Machine-learning estimates, not calculations

TaNi3(100)/trigonal SiO2(01-11) stack / ML-predicted r2SCAN+rVV10 (remark: this method failed a lab check: work of separation) / work of separation 2.26 J/m²
Pt(110)/MgCN2(01-12) stack / ML-predicted r2SCAN+rVV10 (remark: this method failed a lab check: work of separation) / work of separation 0.92 J/m²